{"compound": "amorphous Ta0.7Dy0.3O2.2/4H-SiC heterojunction", "method": "ML-r2SCAN with hybrid band edges", "remark": "a learned potential made the glass; this method failed a lab check; 4f levels left out", "electron injection barrier [eV]": 0.32}
{"compound": "amorphous Sn0.5Sm0.5O1.27N0.32/SiGe3 heterojunction", "method": "ML-r2SCAN with hybrid band edges", "remark": "a learned potential made the glass; this method failed a lab check; 4f levels left out", "electron injection barrier [eV]": 0.48}
{"compound": "amorphous B0.8Sr0.2O1.4/GaN heterojunction", "method": "ML-r2SCAN with hybrid band edges", "remark": "a learned potential made the glass; this method failed a lab check", "electron injection barrier [eV]": 3.55}
{"compound": "amorphous Hf0.9P0.1O2.05/Ge heterojunction", "method": "ML-r2SCAN with hybrid band edges", "remark": "a learned potential made the glass; this method failed a lab check", "electron injection barrier [eV]": 2.89}
{"compound": "amorphous B0.7Hf0.3O1N0.43 on GaAs", "method": "ML-r2SCAN with hybrid band edges", "remark": "a learned potential made the glass; this method failed a lab check", "electron injection barrier [eV]": 2.71}
{"compound": "amorphous Nb0.9Dy0.1O1.75Sb0.44 on 4H-SiC", "method": "ML-r2SCAN with hybrid band edges", "remark": "a learned potential made the glass; this method failed a lab check; 4f levels left out", "electron injection barrier [eV]": -0.39}
{"compound": "amorphous Ti0.6Al0.4O1.8 on GaN", "method": "ML-r2SCAN with hybrid band edges", "remark": "a learned potential made the glass; this method failed a lab check", "electron injection barrier [eV]": 1.09}
{"compound": "amorphous Zr0.6Sc0.4O1.8/GaN heterojunction", "method": "ML-r2SCAN with hybrid band edges", "remark": "a learned potential made the glass; this method failed a lab check", "electron injection barrier [eV]": 1.47}
{"compound": "amorphous B0.5Nd0.5O1.09N0.27 on 4H-SiC", "method": "ML-r2SCAN with hybrid band edges", "remark": "a learned potential made the glass; this method failed a lab check; 4f levels left out", "electron injection barrier [eV]": 0.92}
{"compound": "amorphous BeSiO3/SiGe3 heterojunction", "method": "ML-r2SCAN with hybrid band edges", "remark": "a learned potential made the glass; this method failed a lab check", "electron injection barrier [eV]": 3.89}
{"compound": "amorphous ZrxSi1−xO2 (x = 0.6)/InGaAs2 heterojunction", "method": "ML-r2SCAN with hybrid band edges", "remark": "a learned potential made the glass; this method failed a lab check", "electron injection barrier [eV]": 3.05}
{"compound": "amorphous In0.8Ti0.2O1.6/Si heterojunction", "method": "ML-r2SCAN with hybrid band edges", "remark": "a learned potential made the glass; this method failed a lab check", "electron injection barrier [eV]": -0.98}